Approximate values: calculated results with some random noise added.

Question: For the interface of In0.5Ga0.5P grown on (001) GaAs, what is the conduction band offset (In0.5Ga0.5P less GaAs) in approximate r²SCAN? Answer: about 0.2 eV.
What does approximate r²SCAN give for the solute-vacancy binding energy (positive if they attract) of migration of the Re(Ti)–V(Ti) pair in Ti (P63/mmc, hcp)? 0.29 eV.
For the segregation energy per defect for the second variant of the (11-24) grain boundary in ruthenium with carbon occupying interstice 3, the approximate r²SCAN value is -1.09 eV.
The predicted lowest energy found relative to the nearest pair (charge -2, 5.45 Å apart) for the Cd(Ga)-Cd(Ga) complex in GaP, using approximate r²SCAN, is 0.0 eV.
This section concerns Hf(i) migration in In2O3 (Ia-3, bixbyite, 4+ charge state) (remark: In r2SCAN a form with the displaced host atom further from the guest, or the host further rearranged, lies up to 0.9 eV below the lowest compact form), whose migration barrier (in all three dimensions) in approximate r²SCAN is about 2.06 eV.
The table lists the approximate r2SCAN (VASP, relaxed) shift of the electron barrier for Ga for Si in plane 3 (site 1, with 4 Si as neighbours) at a contact of amorphous Ti0.50Si0.50 on Si, sample 2 as about 0.2 eV.
The approximate r²SCAN valence band offset (Si0.5Ge0.5 less Si) for the interface between the Si0.5Ge0.5 film and the Si(111) substrate (remark: the alloy is an ordered stand-in) is 0.55 eV.
For the boron dopant replacing silicon at site 1 of atomic plane 2 (coordinated by 4 Si) at the interface between silicon and amorphous Hf0.50Si0.50, sample 1, the shift of the electron barrier at the approximate r2SCAN (VASP, relaxed, spin orbit: False) level of theory is 0.37 eV.
For the Hf(In)-V(O) complex in GaInO4Zn (P2/m, an ordered alloy), we find the approximate HSE metastable transition level below conduction band (+3/+2) to be about 0.6 eV.
